These notes report only estimates from a machine-learned model of what the named methods would give, not calculations or measurements. Some random noise has been added.

For the first-neighbour pair formed by substitutional Zn on the Ge site and the Au_Ge substitutional defect in Ge, we find the estimated HSE06 complex binding energy (sum of the two neutral formation energies minus that of the neutral pair) to be 0.7 eV.
Going by estimated HSE06, the pair binding strength (energy by which the neutral pair lies below its separate neutral constituents) for an extra Al atom between lattice sites in the first coordination shell of Na at an interstitial site in SiGe, ordered as zinc blende (the real alloy is random) should be 0.9 eV.
According to estimated HSE06, the binding energy (separated minus paired, all defects neutral) for an interstitial N atom immediately neighbouring Ag at a site normally held by Si in silicon equals 1.04 eV.
For the Pt interstitial held at a cluster of one B substituted next to a vacancy in germanium, estimated HSE06 gives the interstitial binding energy (relative to the existing neutral cluster and a distant neutral interstitial, positive if bound) as 4.6 eV.
The binding energy (neutral pair relative to its separate neutral parts, positive if bound) that estimated HSE06 assigns to one Zn atom in an interstitial position as a nearest neighbour of Se on the Ge sublattice in germanium is 1.4 eV.
Checked the estimated HSE06 association energy (energy released on pairing, with all species neutral) for the Mo_i defect and N occupying one Si site on neighbouring sites in Si and got 1.8 eV.
As for Ge (Fd-3m) with a substitutional H atom sitting right next to C at an interstitial site, the defect-pair binding energy (all species neutral, positive for attraction) with estimated HSE06 comes out at about 3.37 eV.
Within the estimated HSE06 approximation, the total binding energy (energy released on assembling the neutral cluster from isolated neutral defects) for a vacancy decorated with one In and two Be on adjacent substitutional sites in Ge (Fd-3m) takes the value about 2.16 eV.
Entry for a pair of adjacent defects in SiGe, ordered as zinc blende (the real alloy is random) comprising H at a site normally held by Ge and a single Br atom replacing Ge: estimated HSE06 association energy (energy released on pairing, with all species neutral) = 2.8 eV.
Note on germanium with Nb at an interstitial site sitting right next to C at an interstitial site: binding energy (separated minus paired, all defects neutral) with estimated HSE06 is about 2.36 eV.
In estimated HSE06, the pair binding energy (neutral charge states, negative if unbound) associated with Pd on the Si sublattice and a single vanadium interstitial in adjacent positions in the SiGe lattice is about 2.0 eV.
The total association energy (energy released when the vacancy and all dopants come together, all species neutral) that estimated HSE06 assigns to the SiS3V complex in germanium is 6.54 eV.
